Crystal, Symmetry, Theory, Predicted band gap [eV]
Cs2AgHgBr5, Cmc2_1, ML-hybrid DFT (HSE06), 2.31
La15GdO24, C2, ML-DD-RSH-CAM with spin-orbit coupling, 6.18
Ca3YB9As4O21, P6_3/mmc, ML-DD-RSH-CAM with spin-orbit coupling, 5.29
Ca4Sb2Te, Cc, ML-hybrid DFT (HSE06), 1.73
Y4BeS3, I4/mmm, ML-hybrid DFT (HSE06), 0.00
C2H8Cl6CuNZr, P2_1/c, ML-hybrid DFT (HSE06), 3.70
CrUOTe2, C2/m, ML-hybrid DFT (HSE06), 0.00
RbAg7Au8F32, I422, ML-PBE0, 3.86
Ag7CuCa16Ga8O32, I-42m, ML-GW (G0W0@HSE06), 2.92
Ca2SrO3, Immm, ML-G0W0 with spin-orbit coupling, 5.88
HfAl3BO8, P2_1/c, ML-hybrid DFT (HSE06), 6.51
Tl3InSe2O2, R3m, an ML model of an optimally tuned hybrid with spin-orbit coupling, 0.95
YZr5BiN2O3, P6_3/mmc, ML-hybrid DFT (HSE06), 0.00
NaSc(NH2)4, C2/c, ML-hybrid DFT (HSE06), 4.60
K2Zn12GeSe9F12, P4/mmm, ML-hybrid DFT (HSE06), 2.08
Ag6BiF12, R-3, ML-hybrid DFT (HSE06), 0.00